Estimates, from a fitted model

ML-estimated fundamental gap [electronvolts]:
Ba2GeAs4S10: 2.4
ZnHg3O2Cl4: 2.8
Re0.97Os0.03O4: 2.9
BI2: 3.5
Co2.9In0.1O4: 1.5
tetragonal Cu3InO4 (space group I-42m): 1.3
Er2SeI2O11: 4.2
MgTeH8O8: 5.1
BaFe1.79Se2.85O0.15: 0.26
ReBr0.45I2.55: 1.5
tetragonal Ag2TiK2S4 (space group P4_2/mcm): 2.3
TiTeSe4: 0.60
Sc2C2O7: 5.7
orthorhombic Al2SiO4.09F1.9H0.1 (space group Pnma): 9.1
BiOsSe: 0.29
orthorhombic PrHoO3 (space group Pnma): 5.4
K1.85Cu0.15PtS2: 1.5
SnCd4Se6: 1.5
Na0.6K0.4F: 10.7
SrZr2Se5: 1.2
Ca6S5Cl2: 4.3
Al5Cd4CsS12: 3.4
MnRb4Se3: 2.5
Sc3MgKSe6: 1.8
triclinic AlPSSe3 (space group P1): 2.6
hexagonal ZnYbO3 (space group P6_3cm): 3.4
Pb0.89Ba0.11S: 1.0
Si4Bi2O11: 4.9
Ge0.05Te0.92Pb0.95S0.08: 0.33
KSn0.07Ge0.93Br3: 2.6
As0.86GaP0.14: 1.6
Na0.1Li0.9IO3: 4.3